Estimates, from a fitted model

Columns: ML-estimated lattice constant a [Å]; ML-estimated Debye temperature [K]; ML-estimated enthalpy of formation [eV per atom]; ML-estimated total thermal conductivity [W/(m K)]; ML-estimated highest optical mode frequency [cm⁻¹]
tetragonal Sr2RbP3O10 [P4/mmm]: 7.98, 374, -2.94, 1.18, 1180
TbGaPt2 [Fm-3m]: 5.661, 225, -1.01, 18.9, 200
tetragonal Ti0.25Sn0.75O2 (titanium tin oxide) [P42/mnm]: 4.722, 594, -2.28, 19.5, 801
BaCaAsF [P4/nmm]: 4.538, 274, -2.44, 1.94, 266
cubic Ba-Ru-Al compound BaRu4Al12 [Im-3]: 8.51, 406, -0.52, 5.2, 424
Ga5Co2 [P63/mmc]: 7.35, 399, -0.27, 8.1, 305
hexagonal GdO3 (gadolinium oxide) [P63/mmc]: 5.181, 356, -2.46, 2.81, 927
tetragonal Ag2Hg3Ge3 (silver mercury germanide) [P42/nnm]: 7.62, 167, 0.06, 18.5, 196
tetragonal KBa4Re3O (potassium barium rhenium oxide) [I4/mcm]: 10.34, 125, -0.43, 0.97, 358
cubic Co-Fe-V-Ga compound Co1.4Fe0.6VGa [F-43m]: 6.197, 439, -0.30, 9.9, 271
cubic Mo-Re compound Mo0.97Re0.03 [Im-3m]: 3.183, 451, -0.02, 120, 270
Re0.85W0.15B2 [P63/mmc]: 2.956, 717, -0.43, 64, 814
tetragonal BaB2Pd2C [I4/mmm]: 3.996, 347, -0.40, 17.1, 1130
rhombohedral Al-Cr compound Al4Cr [R-3m]: 6.58, 537, -0.14, 4.91, 406
trigonal AlTe2 (aluminum telluride) [P-3m1]: 5.555, 181, -0.46, 3.57, 333
cubic Nb-Ta-Tl compound Nb2.88Ta0.12Tl [Pm-3n]: 5.698, 217, 0.01, 9.6, 231
TiRhSb [F-43m]: 6.030, 331, -0.88, 14.4, 234
Ca3MgSb2O9 [P-3m1]: 5.840, 548, -2.67, 3.17, 769
tetragonal Sc3AlTe4 (scandium aluminum telluride) [I4/mcm]: 7.44, 249, -1.26, 2.34, 311
cubic Tl3NbS3.87Se0.13 [P-43m]: 7.79, 132, -0.68, 0.420, 417
cubic KFeCrF6 (potassium iron chromium fluoride) [Fd-3m]: 10.41, 357, -2.88, 1.77, 584
tetragonal Pt0.04Ti0.96O2 (platinum titanium oxide) [P42/mnm]: 4.442, 738, -3.18, 6.3, 832
hexagonal Cs0.86Te0.96O0.04 [P63/mmc]: 12.08, 117, -1.01, 0.467, 234
tetragonal Yb-Co-Al compound YbCo7.42Al4.58 [I4/mmm]: 7.90, 445, -0.39, 17.6, 408